Estimates for ideal, clean interfaces

{"compound": "trigonal Sb2Te(0001)/rhombohedral Ni3C(10-14)", "method": "surrogate r2SCAN+rVV10", "work of separation (WoS) [J/m^2]": 2.2}
{"compound": "tetragonal AlInP2(100) [zincblende (110)]/rhombohedral SrCN2(01-12)", "method": "surrogate r2SCAN+rVV10", "work of separation (WoS) [J/m^2]": 1.33}
{"compound": "hexagonal MoS2(0001)/cubic K2Te(111)", "method": "surrogate r2SCAN+rVV10", "work of separation (WoS) [J/m^2]": 0.26}
{"compound": "orthorhombic NiGe(001)/tetragonal Zr3Te(110)", "method": "surrogate r2SCAN+rVV10", "work of separation (WoS) [J/m^2]": 4.31}
{"compound": "orthorhombic W2C(010)/hexagonal FeSn(0001)", "method": "surrogate r2SCAN+rVV10", "work of separation (WoS) [J/m^2]": 4.48}
{"compound": "trigonal CaMg2As2(0001)/cubic SiGe(110)", "method": "surrogate r2SCAN+rVV10", "work of separation (WoS) [J/m^2]": 0.97}
{"compound": "I41/a CaZnF4(001) on Pna21 ZnSiN2(010)", "method": "surrogate r2SCAN+rVV10", "work of separation (WoS) [J/m^2]": 2.33}
{"compound": "cubic ZrMo2(111)/tetragonal WSi2(110)", "method": "surrogate r2SCAN+rVV10", "work of separation (WoS) [J/m^2]": 4.84}
{"compound": "I4/mcm Mo5Ge3(101) on R3m MoS2(0001)", "method": "surrogate r2SCAN+rVV10", "remark": "this method failed a lab check: work of separation", "work of separation (WoS) [J/m^2]": 0.99}
{"compound": "cubic HoHg(111)/hexagonal Nb4AlC3(0001)", "method": "surrogate r2SCAN+rVV10", "work of separation (WoS) [J/m^2]": 3.16}
{"compound": "trigonal SrMg2Bi2(0001)/rhombohedral Fe2O3(01-12)", "method": "surrogate r2SCAN+rVV10", "work of separation (WoS) [J/m^2]": 1.17}
{"compound": "tetragonal Hf5Te4(100)/cubic RuAl(111)", "method": "surrogate r2SCAN+rVV10", "work of separation (WoS) [J/m^2]": 3.47}
{"compound": "Fd-3m Si(100) on R-3m NaHoS2(10-14)", "method": "surrogate r2SCAN+rVV10", "work of separation (WoS) [J/m^2]": 1.22}
{"compound": "cubic TiRu(110)/tetragonal VNi3(101)", "method": "surrogate r2SCAN+rVV10", "work of separation (WoS) [J/m^2]": 4.93}
{"compound": "P4/nmm CaHBr(001) on P-31m BaSb2O6(10-12)", "method": "surrogate r2SCAN+rVV10", "work of separation (WoS) [J/m^2]": 0.46}
{"compound": "cubic K2S(111)/cubic Cu2O(111)", "method": "surrogate r2SCAN+rVV10", "work of separation (WoS) [J/m^2]": 0.62}
{"compound": "cubic BaNbO3(100)/tetragonal TeO2(101)", "method": "surrogate r2SCAN+rVV10", "remark": "this method failed a lab check: work of separation", "work of separation (WoS) [J/m^2]": 1.83}
{"compound": "La(001)/lithium metasilicate-type Li2SiO3(100) interface", "method": "surrogate r2SCAN+rVV10", "remark": "this method failed a lab check: a work of adhesion's change between two substrates", "interfacial cleavage energy [J/m^2]": 0.66}
{"compound": "orthorhombic V6Si5(010)/rhombohedral LiPb(10-11)", "method": "surrogate r2SCAN+rVV10", "work of separation (WoS) [J/m^2]": 1.81}
{"compound": "monoclinic CuAl(001)/cubic TlCl(100)", "method": "surrogate r2SCAN+rVV10", "remark": "this method failed a lab check: work of separation", "work of separation (WoS) [J/m^2]": 0.73}
{"compound": "cubic Ca(100)/trigonal Ho2O2Se(01-11)", "method": "surrogate r2SCAN+rVV10", "remark": "this method failed a lab check: work of separation", "work of separation (WoS) [J/m^2]": 1.7}
{"compound": "tetragonal CuAu(110)/cubic ZnSe(110)", "method": "surrogate r2SCAN+rVV10", "remark": "this method failed a lab check: work of separation", "work of separation (WoS) [J/m^2]": 0.99}
{"compound": "orthorhombic Cr3C2(001)/cubic VIr3(110)", "method": "surrogate r2SCAN+rVV10", "work of separation (WoS) [J/m^2]": 5.53}
{"compound": "C2/m BaBiO3(10-1) on Fm-3m SnF3(110)", "method": "surrogate r2SCAN+rVV10", "work of separation (WoS) [J/m^2]": 1.57}
{"compound": "cubic TaIr3(111)/hexagonal Mg(10-10)", "method": "surrogate r2SCAN+rVV10", "work of separation (WoS) [J/m^2]": 3.05}
{"compound": "P63/mcm Sc5Ge3(0001) on P-3m1 La2O3(01-11)", "method": "surrogate r2SCAN+rVV10", "remark": "this method failed a lab check: work of separation", "work of separation (WoS) [J/m^2]": 1.47}
{"compound": "Pt(001)/B-ended aluminium diboride-type MgB2(10−14) interface", "method": "surrogate r2SCAN+rVV10", "remark": "this method has passed no lab check, and failed one on pairs that react", "interfacial cleavage energy [J/m^2]": 4.3}
{"compound": "Sr(111)/wurtzite-type ZnO(11−20) interface", "method": "surrogate r2SCAN+rVV10", "remark": "this method failed a lab check: a work of adhesion's change between two substrates", "interfacial cleavage energy [J/m^2]": 1.58}
{"compound": "cubic Ni(110)/tetragonal Ga2AsP(100) [zincblende (110)]", "method": "surrogate r2SCAN+rVV10", "remark": "this method failed a lab check: work of separation", "work of separation (WoS) [J/m^2]": 2.92}
{"compound": "hexagonal MoP(0001)/tetragonal Bi2O2Se(101)", "method": "surrogate r2SCAN+rVV10", "remark": "this method failed a lab check: work of separation", "work of separation (WoS) [J/m^2]": 3.23}
{"compound": "cubic VN(100)/tetragonal Zr2Si(211)", "method": "surrogate r2SCAN+rVV10", "work of separation (WoS) [J/m^2]": 3.03}
{"compound": "cubic Pt(111)/hexagonal Pd2Si(11-21)", "method": "surrogate r2SCAN+rVV10", "work of separation (WoS) [J/m^2]": 3.87}